Properties predicted by machine learning for real and hypothetical materials (not simulated directly).

formula & symmetry & theory & remark & predicted band gap [eV] \\
\hline
FrNaAg2Po2 & P-3m1 & ML-HSE06 & - & 0.25 \\
Sr₃CrO₄ & Pmmm, orthorhombic & ML-HSE06 & - & 2.35 \\
Ga₃AsP₂ & Cc, monoclinic & ML-HSE06 & - & 2.08 \\
Mn₂CuAgBr₄ & P1̄, triclinic & ML-HSE06 with spin-orbit coupling & - & 2.43 \\
Er₇Nb₈CrCdO₃₃ & C2, monoclinic & ML-HSE06 & 4f levels left out & 4.22 \\
Ba₂NbO(PO₄)₂F & P1, triclinic & ML-HSE06 & - & 4.80 \\
Hf₄ZnN₂ & P6₃/mmc, hexagonal & ML-HSE06 & - & 0.00 \\
Zn₂Ge₂SbP₃ & Cm, monoclinic & ML-HSE06 & - & 0.88 \\